# Learned estimates of DFT results for real and hypothetical materials (not calculations)

ML-r2SCAN predicts that Y3Sb2P (#164) has an ε2 at 0.5 eV excluding the intraband (Drude) term of 2.95. ML-r2SCAN predicts that Y3Ca5Si10Ge3 (#166) has an ε2 at 0.5 eV excluding the intraband (Drude) term of 38.0. ML-r2SCAN predicts that CuPdYLa (#216) has an ε2 at 0.5 eV excluding the intraband (Drude) term of 48. ML-r2SCAN predicts that La2Mo2O7 (Fd-3m) has an ε2 at 0.5 eV excluding the intraband (Drude) term of 7.4. ML-r2SCAN predicts that Pt3Ta (#11) has an ε2 at 0.5 eV excluding the intraband (Drude) term of 32.3. ML-r2SCAN gives Sc11Mg6Te3 (#194) an ε2 at 0.5 eV excluding the intraband (Drude) term of 68. ML-r2SCAN predicts that Sn2In2GdLa (#194) has an ε2 at 0.5 eV excluding the intraband (Drude) term of 36.9. ML-r2SCAN+rVV10 gives AgPdBaSb2 (#119) an ε2 at 0.5 eV excluding the intraband (Drude) term of 13.3. ML-r2SCAN predicts that Al5Rh3Ca2 (#128) has an ε2 at 0.5 eV excluding the intraband (Drude) term of 84. ML-r2SCAN predicts that Sc4Rh2Co (P63mc) has an ε2 at 0.5 eV excluding the intraband (Drude) term of 59. ML-r2SCAN gives Sn6MgLa (#123) an ε2 at 0.5 eV excluding the intraband (Drude) term of 155. ML-r2SCAN predicts that Pd4Sr3Ba2 (#191) has an ε2 at 0.5 eV excluding the intraband (Drude) term of 37.3.